Estimates, from a fitted model

# ML-estimated formation enthalpy per atom [eV atom⁻¹]
RuAg₂S₃ is -0.27
LaAl₃S₆ is -1.66
Mo3Cl7 is -1.08
SrH₄SeO₆ is -1.47
CCl₃.₀₆₈₅F₀.₁₆₁₅ is -0.35
Nb2PbO7 is -2.30
LuRhSe₃ is -1.19
AlH3N2 is -0.64
FeSb is -0.08
Nb₃CS₃F₃₁ is -2.38
HfPt₅ is -0.70
Ba₄La₂W₃O₁₆ is -3.04
Cs2LiLaCl6 is -2.51
Cs₂RuBr₆ is -1.23
K₇Fe₃O₈ is -1.72
InCu3 is -0.06